Estimates, from a fitted model

Columns: ML-estimated band-gap energy [eV]; ML-estimated atomic volume [Å³/atom]; ML-estimated coefficient of linear thermal expansion [10⁻⁶/K]
HgGe2S5: 2.68 24.2 11.8
TaNaS2O7: 4.24 13.66 19.2
Cu3NbS3.52Se0.48: 2.46 20.4 11.3
TeBa2S (Fm-3m, No. 225): 3.31 37.4 13.9
Ba0.03Sr0.97PO4: 7.42 13.25 15.1
PrScSe3 (Cmcm): 1.26 24.5 12.9
Pb2I2O7: 3.57 16.76 23.4
FeBiTeO6: 2.29 12.81 6.0
Na2SnBr3Cl3: 3.00 29.4 34.0
Rb6Na3Y3RuI21: 2.08 42.1 32.0
CsCd4Co5S12: 0.98 20.3 12.2
B3Ge0.85Si0.15: 2.09 10.55 5.3
K2Sn2GeS6: 2.38 27.3 21.8
Pr2PdO4: 1.11 14.37 10.2
In0.27Al0.73Sb: 1.42 30.1 4.9
BaVBiO5: 2.91 16.50 13.2
SnBiS2: 0.45 25.7 14.0
Sb0.06V0.94OCl: 1.96 16.81 14.7
C5H7O2Br0.02Cl0.98: 5.09 9.72 28.5
Ca2Mo3O7.98S0.02 (P6_3mc, No. 186): 1.33 12.25 8.7
Bi2Te0.08Se2.92: 0.40 28.5 14.8
RbSrPrSe3: 2.97 32.1 17.3
Zn0.01Al0.99As0.99Se0.01: 2.25 22.7 4.4
Al0.12Ga0.38In0.5As0.06P0.94: 1.98 22.9 5.4